Estimates for ideal, clean interfaces

compound; functional; remark; ideal work of separation [J/m²]
R-3m Ca2PI(0001) on P-3m1 SrMg2Bi2(0001); surrogate r²SCAN+rVV10; -; 0.22
hexagonal YSi2(11-20)/Ru2Si(001); surrogate r²SCAN+rVV10; -; 3.44
P-6m2 ZrTe(10-10) on Pbam Ru5Si3(110); surrogate r²SCAN+rVV10; -; 1.96
RbAlF4(001)/MgTi2O5(110); surrogate r²SCAN+rVV10; -; 0.26
CaZn2P2(0001)/MgBe2N2(0001); surrogate r²SCAN+rVV10; -; 0.57
Immm V3B4(112) on P21/m MoTe2(001); surrogate r²SCAN+rVV10; -; 0.95
ScVO4(101)/CaZrO3(100); surrogate r²SCAN+rVV10; -; 1.5
Hf2Si(101)/Sr(10-11); surrogate r²SCAN+rVV10; -; 1.54
ScS(100)/BiGaO3(001); surrogate r²SCAN+rVV10; this method failed a lab check: work of separation; 1.28
PbO(100)/TaRuSb(110); surrogate r²SCAN+rVV10; -; 0.79
Ta2Si(101)/TaC(100); surrogate r²SCAN+rVV10; -; 3.4
GeSb2Te4(0001)/B(10-11); surrogate r²SCAN+rVV10; -; 1.73
NbIr3(111)/YSi(010); surrogate r²SCAN+rVV10; -; 3.01
Pt(100)/Ni3S2(10-11); surrogate r²SCAN+rVV10; -; 2.88
CoPt(101)/Sr2Si(100); surrogate r²SCAN+rVV10; this method failed a lab check: work of separation; 1.54
Os(10-10)/PbSe(100); surrogate r²SCAN+rVV10; this method failed a lab check: work of separation; 2.19